| Formula | Symmetry | Case | Functional | Remark | Result |
|---|---|---|---|---|---|
| solid solution of rhodium in titanium at a temperature of 550 K | - | - | ML-DFT-r2SCAN | - | intergranular segregation free energy -0.51 eV |
| Na2Ti(PO4)2 | No. 15 | neutral Na monovacancy, Na-rich | ML-DFT-r2SCAN | - | energy of formation 5.51 eV |
| TiTaRhAu | No. 99 | - | ML-DFT-r2SCAN | - | predicted energy band gap 0.00 eV |
| melt-quenched amorphous P21.4Zr13.7O33.1N31.8 | - | - | ML-DFT-r2SCAN | a learned potential made the glass | ε(0) 13.4 |